Si0.73Zr0.18Al0.09O1.955 glass / ML-r²SCAN with HSE06's shift (remark: a learned potential made the glass; this method failed a lab check) / predicted Tauc gap 5.9 eV
Ta0.63Bi0.21Pb0.16O2.05 glass / ML-r²SCAN with HSE06's shift (remark: a learned potential made the glass; this method failed a lab check) / predicted Tauc gap 4.1 eV
Si0.68Ga0.32O1.84 glass / ML-r²SCAN with HSE06's shift (remark: a learned potential made the glass; this method failed a lab check) / predicted Tauc gap 5.0 eV
Nb0.41Al0.33Si0.16La0.1O1.99 glass / ML-r²SCAN with HSE06's shift (remark: a learned potential made the glass; this method failed a lab check) / predicted Tauc gap 4.5 eV
amorphous SiTaOx (Si:Ta = 92:8) / ML-r²SCAN with HSE06's shift (remark: a learned potential made the glass; this method failed a lab check) / predicted Tauc gap 6.1 eV
Sc0.65Ba0.28Te0.07O1.395 glass / ML-r²SCAN with HSE06's shift (remark: a learned potential made the glass; this method failed a lab check) / predicted Tauc gap 4.6 eV
Hf0.49Ta0.48Ge0.03O2.24 glass / ML-r²SCAN with HSE06's shift (remark: a learned potential made the glass; this method failed a lab check) / predicted Tauc gap 4.9 eV
Ge22S37Se41 glass / ML-r²SCAN with HSE06's shift (remark: a learned potential made the glass; this method failed a lab check) / predicted Tauc gap 2.0 eV
Al0.57P0.26B0.11Te0.06O1.79 glass / ML-r²SCAN with HSE06's shift (remark: a learned potential made the glass; this method failed a lab check) / predicted Tauc gap 5.4 eV
Se52Si4Te44 glass / ML-r²SCAN with HSE06's shift (remark: a learned potential made the glass; this method failed a lab check) / predicted Tauc gap 0.8 eV
Ta0.69Si0.19Y0.12O2.285 glass / ML-r²SCAN with HSE06's shift (remark: a learned potential made the glass; this method failed a lab check) / predicted Tauc gap 4.8 eV
BOxNy glass (O:N = 68:32) / ML-r²SCAN with HSE06's shift (remark: a learned potential made the glass; this method failed a lab check) / predicted Tauc gap 5.5 eV
Se45Si4Ti51 glass / ML-r²SCAN with HSE06's shift (remark: a learned potential made the glass; this method failed a lab check) / predicted Tauc gap 2.4 eV
Si0.96P0.04O2.02 glass / ML-r²SCAN with HSE06's shift (remark: a learned potential made the glass; this method failed a lab check) / predicted Tauc gap 8.0 eV
P27Se16Te57 glass / ML-r²SCAN with HSE06's shift (remark: a learned potential made the glass; this method failed a lab check) / predicted Tauc gap 0.7 eV
amorphous Si71Al21P8 oxide / ML-r²SCAN with HSE06's shift (remark: a learned potential made the glass; this method failed a lab check) / predicted Tauc gap 7.1 eV
As26Ge24Se50 glass / ML-r²SCAN with HSE06's shift (remark: a learned potential made the glass; this method failed a lab check) / predicted Tauc gap 1.3 eV
Ge0.58W0.26Lu0.16O2.18 glass / ML-r²SCAN with HSE06's shift (remark: a learned potential made the glass; this method failed a lab check) / predicted Tauc gap 4.5 eV
Ge28Se61Te11 glass / ML-r²SCAN with HSE06's shift (remark: a learned potential made the glass; this method failed a lab check) / predicted Tauc gap 1.4 eV
Ti0.56P0.44O2.22 glass / ML-r²SCAN with HSE06's shift (remark: a learned potential made the glass; this method failed a lab check) / predicted Tauc gap 4.2 eV
Sn0.45In0.4Al0.15O1.725 glass / ML-r²SCAN with HSE06's shift (remark: a learned potential made the glass; this method failed a lab check) / predicted Tauc gap 2.4 eV
amorphous B51Al26Mg17P6 oxide / ML-r²SCAN with HSE06's shift (remark: a learned potential made the glass; this method failed a lab check) / predicted Tauc gap 6.9 eV
amorphous Al69Zr31 oxide / ML-r²SCAN with HSE06's shift (remark: a learned potential made the glass; this method failed a lab check) / predicted Tauc gap 5.5 eV
As7Se42Te51 glass / ML-r²SCAN with HSE06's shift (remark: a learned potential made the glass; this method failed a lab check) / predicted Tauc gap 0.7 eV
Ge31Se23Te46 glass / ML-r²SCAN with HSE06's shift (remark: a learned potential made the glass; this method failed a lab check) / predicted Tauc gap 0.7 eV
Ba0.78Zn0.22O glass / ML-r²SCAN with HSE06's shift (remark: a learned potential made the glass; this method failed a lab check) / predicted Tauc gap 3.4 eV
amorphous Si67Al28Sr5 oxynitride with 40% N / ML-r²SCAN with HSE06's shift (remark: a learned potential made the glass; this method failed a lab check) / predicted Tauc gap 5.3 eV
Ge40Se14Te46 glass / ML-r²SCAN with HSE06's shift (remark: a learned potential made the glass; this method failed a lab check) / predicted Tauc gap 0.5 eV
Ti0.58Ge0.22Nb0.2O2.1 glass / ML-r²SCAN with HSE06's shift (remark: a learned potential made the glass; this method failed a lab check) / predicted Tauc gap 4.2 eV
In42Ni22Te36 glass / ML-r²SCAN with HSE06's shift (remark: a learned potential made the glass; this method failed a lab check) / predicted Tauc gap 0.9 eV
amorphous Sr83Bi17 oxynitride with 20% N / ML-r²SCAN with HSE06's shift (remark: a learned potential made the glass; this method failed a lab check) / predicted Tauc gap 2.5 eV
As52Se30Si18 glass / ML-r²SCAN with HSE06's shift (remark: a learned potential made the glass; this method failed a lab check) / predicted Tauc gap 1.4 eV